ML-r2SCAN gives a (110) slab of Ti<sub>8</sub>C<sub>3</sub>N<sub>2</sub> [#12] a surface energy γ of 2.6 J/m².

ML-r2SCAN predicts that a (20-1) slab of Dy<sub>4</sub>MgS<sub>7</sub> [#12] has a surface energy γ of 0.6 J/m².

ML-r2SCAN gives a (001) slab of Zr<sub>5</sub>Al<sub>4</sub>Cr<sub>6</sub>Si<sub>11</sub> [#15] a surface energy γ of 1.7 J/m².

ML-r2SCAN gives a (101) slab of TaNbRh<sub>2</sub> [#123] a surface energy γ of 2.6 J/m².

ML-r2SCAN gives a (100) slab of IrPTe [#61] a surface energy γ of 1.0 J/m².

ML-r2SCAN+rVV10 gives a (01-12) slab of lithium metatantalate [#161] a surface energy γ of 1.5 J/m².

ML-r2SCAN predicts that the (010) surface of Ta6V8SnN [Cm] has a surface energy γ of 2.6 J/m².

ML-r2SCAN+rVV10 predicts that a (010) slab of LiTlZn<sub>2</sub>O<sub>4</sub> [#31] has a surface energy γ of 0.9 J/m².

ML-r2SCAN predicts that a (100) slab of AlSi<sub>2</sub>C<sub>2</sub>Sb [#36] has a surface energy γ of 1.2 J/m².

ML-r2SCAN predicts that a (100) slab of Au<sub>3</sub>Ge<sub>4</sub> [#12] has a surface energy γ of 0.6 J/m².

ML-r2SCAN predicts that a (11-20) slab of Ir<sub>4</sub>InCu<sub>3</sub> [#146] has a surface energy γ of 1.9 J/m².

ML-r2SCAN predicts that a (11-26) slab of Fe<sub>4</sub>CoMg<sub>2</sub> [#166] has a surface energy γ of 1.8 J/m².